ML estimates:

Q: What does ML-r²SCAN+rVV10 give for amorphous Ba72Si28 oxynitride with 8% N (remark: a learned potential made the glass)?
A: The Young's modulus E is 47.5 GPa.

Task: estimate the ML-HSE06+SOC result for the junction between In0.0625Al0.875Ga0.0625P and Fe, coherently strained to (001)-oriented AlP (remark: this method failed a lab check).
Answer: conduction band offset of Fe with respect to In0.0625Al0.875Ga0.0625P 0.29 eV

Task: estimate the ML-DFT-HSE06 result for a monoclinic La2BeO4(001) slab in P2_1/c (from the bulk band edges).
Answer: E_vac − E_VBM 5.60 eV

Task: estimate the ML-DFT-r2SCAN result for amorphous silicon aluminum titanium oxynitride (Si0.68Al0.22Ti0.1O1.569N0.214) (remark: a learned potential made the glass).
Answer: ΔEf -2.70 eV per atom

Task: estimate the ML-r²SCAN on a learned potential's paths result for interstitial Ag (Ag_i) diffusion in orthorhombic SrLa4Y3Sc3Ag6 in Cccm (path: the easiest).
Answer: migration barrier Em 0.49 eV

Task: estimate the ML-revTPSS result for trigonal ScV2Sb3 in P-3m1.
Answer: ΔHf -0.33 eV per atom

Task: estimate the ML-DFT-r2SCAN result for an orthorhombic ScTaB3(131) slab in Cmcm.
Answer: surface energy per unit area 2.92 J/m²

Task: estimate the ML-r²SCAN on a learned potential's paths result for Al vacancy migration in monoclinic AlNbO4 in C2/m (ion charge: 3, path: the easiest).
Answer: migration barrier Em 1.86 eV